- caesium calcium fluoride (CsCaF3) (Pm-3m): ML-r2SCAN meta-GGA refraction index 1.50
- Cu2O (Fd-3m): ML-r2SCAN meta-GGA refraction index 2.0
- CaAc2Te4 (I-42d): ML-r2SCAN and r2SCAN+rVV10 refraction index 3.0
- B3Sb4AsS12 (P4/ncc): ML-r2SCAN, of the electrons alone, at long wavelengths refraction index 2.8
- CuIn2CrF6 (Pm): ML-HSE06 hybrid DFT refraction index 2.0
- chalcopyrite CuBS2: ML-r2SCAN meta-GGA refraction index 2.8
- SrZrTi2O7 (C2): ML-HSE06 hybrid DFT refraction index 1.9
- Ba2SiTe4 (P2_1/m): ML-r2SCANh, of the electrons alone, at long wavelengths refraction index 2.5
- ZnYCuTe2S (Cmcm): ML-r2SCAN and r2SCAN+rVV10 refraction index 3.0
- RbHoO2 (P21/c): ML-r2SCAN meta-GGA refraction index 1.8
- SmTa3O9 (C2): ML-r2SCAN meta-GGA refraction index 2.2
- La3ZnAlS7 (P6_3): ML-HSE06 hybrid DFT refraction index 2.4
- EuFeSiS3O10 (P2_12_12): ML-HSE06 hybrid DFT refraction index 1.7
- CdFeSi4O10 (P2_12_12): ML-r2SCAN+U and HSE06 refraction index 1.61
- Pb4PtO6 (Cc): ML-HSE06 hybrid DFT refraction index 2.5
- LiNbO2F2 (Pmmm): ML-r2SCAN meta-GGA refraction index 1.9
- La14Te21W9S17 (C2/c): ML-r2SCAN and r2SCAN+rVV10 refraction index 3.2
- BaCuAs2O7 (R3m): ML-HSE06 hybrid DFT refraction index 1.8
- BaZnSnCl6 (P3): ML-HSE06 hybrid DFT refraction index 1.9
- CaSi2O5 (C2/c): ML-r2SCANh, of the electrons alone, at long wavelengths refraction index 1.7
- Nd3AlO6 (Cmc2_1): ML-r2SCAN meta-GGA refraction index 2.0
- CaZn4Se5 (P3m1): ML-HSE06 hybrid DFT refraction index 2.4
- Ba2VWO6 (C2/m): ML-r2SCAN+U and HSE06 refraction index 2.6
- KAlTe2 (I-42d): ML-r2SCANh, of the electrons alone, at long wavelengths refraction index 2.2
- BaTl3AuO2 (P-1): ML-r2SCAN and r2SCAN+rVV10 refraction index 3.0
- KTl2Pb3Mg3In3Se12 (I222): ML-r2SCAN, of the electrons alone, at long wavelengths refraction index 2.9
- CaNbVO6 (P3): ML-r2SCAN meta-GGA refraction index 2.2
- Na4PaTiSiO8 (P-1): ML-HSE06 hybrid DFT refraction index 1.8
- Sn2(SbF4)F3 (Pnma): ML-HSE06 hybrid DFT refraction index 1.7
- BGa2N3 (P2_1/c): ML-r2SCAN meta-GGA refraction index 2.2
- Mg2Si5O12 (P2/c): ML-r2SCAN, of the electrons alone, at long wavelengths refraction index 1.55
- Hf2V2Ni3MoO14 (P-1): ML-HSE06, of the electrons alone, at long wavelengths refraction index 2.3